Surrogate-model predictions

When rhombohedral RbDyO<sub>2</sub>(10-14)/monoclinic ZrS<sub>3</sub>(001) is calculated with ML-r2SCAN+rVV10, the W<sub>sep</sub> is 0.5 J/m².
We ran ML-r2SCAN+rVV10 on monoclinic ScNbO<sub>4</sub>(110)/orthorhombic BaZnF<sub>4</sub>(010) and found that its W<sub>sep</sub> is 0.7 J/m².